ML estimates for materials that may not exist.

We ran ML-DFT (r2SCAN) on FeNiPt14 (Amm2) and found that its plasma frequency is 5.0 eV.